{"compound": "Ni5RuRh6", "space_group": "#65", "method": "ML-DFT-r2SCAN", "Drude plasma frequency [eV]": 5.06}
{"compound": "Nb3AlC2", "space_group": "#194", "method": "ML-DFT-r2SCAN", "Drude plasma frequency [eV]": 2.30}
{"compound": "La4Sc9Cu3Ag9Au2", "space_group": "#216", "method": "ML-DFT-r2SCAN", "Drude plasma frequency [eV]": 2.07}
{"compound": "Ca6Ag5Au", "space_group": "#65", "method": "ML-DFT-r2SCAN", "Drude plasma frequency [eV]": 5.76}